These calculated values have been blurred a little, so none is exact

At the approximate HSE06 level, Sn substituting for Si paired with a single Si interstitial at nearest-neighbour distance in silicon shows a charge-conserving binding energy for Sn_Si(0) + Si_i(+2) → Sn_Si–Si_i(+2) of -0.08 eV.

At the approximate HSE06 level, Lu on Hf's site next to a vacancy of O in monoclinic HfO2 shows a complex binding energy for total charge -1 of 0.22 eV.

According to approximate HSE06, the Ge_Si-Ti_Si complex in 4H-SiC has a stabilization energy of the pair in Ge_Si(0) + Ti_Si(-1) → Ge_Si–Ti_Si(-1) of -0.5 eV.

At the approximate HSE06 level, the In_Sn substitutional defect immediately neighbouring the Al_Sn substitutional defect in rutile SnO2 (remark: Al_Sn–In_Sn(+2) can rearrange into a lower defect; the host may rearrange around Al_Sn–In_Sn(+2)) shows a binding energy (positive if they attract) (Al_Sn(+1) + In_Sn(+1) → Al_Sn–In_Sn(+2)) of 0.62 eV.

According to approximate HSE06, a nearest-neighbor pair of an In_Ge substitution and arsenic at a germanium site in germanium has a neutral complex dissociation energy of 1.99 eV.

According to approximate HSE06, the F vacancy beside O at a F site in fluorite CaF2 has a binding energy when E_F lies at the conduction band's bottom of -0.8 eV.

According to approximate HSE06, F on O's site next to F on O's site in theta-Al2O3 (C2/m) has a binding energy of the +2 complex of -0.48 eV.

At the approximate HSE06 level, Na on the Zn sublattice with N substituting for O as its nearest neighbour in wurtzite ZnO (remark: N_O–Na_Zn(+4) may not be converged; the host may rearrange around N_O(+3); a level of Na_Zn may be missing) shows a fixed-charge binding energy (q = +4) of 3.55 eV.